- NaYSe2 in R-3m, (0001) surface, from the bulk band edges: ML-r²SCAN+rVV10 ionization energy 3.41 eV
- Ni1 O3 Ti1(01$\bar{1}$2) surface in No. 148, from the bulk band edges: ML-r²SCAN+U ionization energy 6.51 eV
- Ca2RhTaO6 in P21/c, (10-1) surface, from the bulk band edges: ML-hybrid DFT (HSE06) ionization energy 5.89 eV
- Ba2Sr2InSbPd2Se7 in P212121, (011) surface, from the bulk band edges: ML-hybrid DFT (HSE06) ionization energy 4.83 eV
- Si3P4 in Fd-3m, (111) surface, from the bulk band edges: ML-hybrid DFT (HSE06) ionization energy 5.50 eV
- Fe4 Np1 P12(310) surface in No. 204, from the bulk band edges: ML-hybrid DFT (HSE06) ionization energy 5.04 eV
- Cu1 Mg1 O8 S2(012) surface in No. 3, from the bulk band edges: ML-hybrid DFT (HSE06) ionization energy 9.34 eV
- F6 Rb2 Ti1(001) surface in No. 136, from the bulk band edges: ML-DFT (r2SCAN) ionization energy 7.48 eV
- Cd2 S8 Se4 Sn3 Zn4(021) surface in No. 15, from the bulk band edges: ML-hybrid DFT (HSE06) ionization energy 6.58 eV
- Ba5 Nb4 S15(011) surface in No. 2, from the bulk band edges: ML-hybrid DFT (HSE06) ionization energy 5.53 eV
- RbMg3CdSb3 in Pmm2, (120) surface, from the bulk band edges: ML-r²SCAN+rVV10 ionization energy 4.06 eV
- spinel MgSc$_{2}$S$_{4}$(211) surface, from the bulk band edges: ML-hybrid DFT (HSE06) ionization energy 6.77 eV
- Al2AsP in I-42d, (112) surface, from the bulk band edges: ML-DFT (r2SCAN) ionization energy 5.76 eV
- Bi1 I3(0001) surface in No. 148, from the bulk band edges: ML-hybrid DFT (HSE06) ionization energy 6.76 eV
- Ge1 Mg1 Na2 Te4(001) surface in No. 121, from the bulk band edges: ML-r²SCAN+rVV10 ionization energy 4.46 eV
- Ag3Rh(PS4)2 in C2/m, (001) surface, from the bulk band edges: ML-hybrid DFT (HSE06) ionization energy 6.02 eV